Zn$_2$MgS$_3$ (Cc, monoclinic), Ag incorporated on the Zn sublattice ($\mathrm{Ag_{Zn}}$), in the growth that favours it most
functional: ML-r2SCAN with HSE06 band edges
remark: further charges may be stable
ΔH$_f$ (E$_F$ = E$_{VBM}$ + E$_g$/2): 0.32 eV

Pu$_2$P$_3$N$_7$ (P2$_1$2$_1$2, orthorhombic), at 300 K
functional: ML-r2SCAN meta-GGA
isotopically pure lattice thermal conductivity: 6.3 W/(m·K)

Mo$_2$B(101) contact to AlGaN$_2$(100) [wurtzite (11-20)]
functional: ML-r2SCAN+rVV10 with HSE06 band edges
remark: this method failed a lab check
Φ$_{Bn}$: 1.66 eV

MgCuYSiS$_4$ (Pc, monoclinic), neutral Cu vacancy ($\mathrm{V_{Cu}}$), Cu-rich
functional: ML-r2SCAN meta-GGA
energy of formation: 0.44 eV

CsPH (P1)
functional: ML-r2SCAN+rVV10
m$_e$*: 0.62 m_0

V$_7$Ga$_8$LuO$_{24}$ (P$\bar{3}$m1, trigonal)
functional: ML-r2SCAN+U
m$_e$*: 10.3 m_0

AlZn$_2$Ag (Pmmm, orthorhombic)
functional: ML-r2SCAN meta-GGA
heat of formation: 0.02 eV per atom

Bi2MnO4 (Imm2)
functional: ML-r2SCAN+U
m$_e$*: 0.50 m_0

glassy Se-As-Te-Ge (25 at.% As, 20 at.% Te and 18 at.% Ge, balance Se)
functional: ML-r2SCAN+D3
remark: a learned potential made the glass
energy of formation: -0.02 eV per atom

Y7Co3 (P63mc)
functional: ML-BEEF-vdW
heat of formation: -0.10 eV per atom

Al$_4$Ga$_2$Zr$_3$ (C2/m, monoclinic)
functional: ML-r2SCAN meta-GGA
heat of formation: -0.58 eV per atom

Fe$_3$GaV$_2$MgO$_{10}$ (P$\bar{1}$, triclinic)
functional: ML-r2SCAN+U
shear modulus of elasticity: 74 GPa

MgGeAs$_2$(001)/YCrO$_3$(110) heterointerface
functional: ML-r2SCAN+rVV10 with HSE06 band edges
band offset VBM(film) − VBM(substrate): 2.14 eV

Nb(110) on YF$_3$(001)
functional: ML-r2SCAN+rVV10
remark: this method failed a lab check
work of separation W$_{sep}$: 1.01 J m⁻²

Fe$_4$Cu$_3$HoO$_{12}$ (C2/m, monoclinic)
functional: ML-HSE06 hybrid DFT
ε$_∞$: 8.2

melt-quenched amorphous Fe-Ti-Ta (16 at.% Ti and 14 at.% Ta, balance Fe)
functional: ML-r2SCAN meta-GGA
remark: a learned potential made the glass; the modulus is about 15% above a fully relaxed glass's
modulus of elasticity: 135 GPa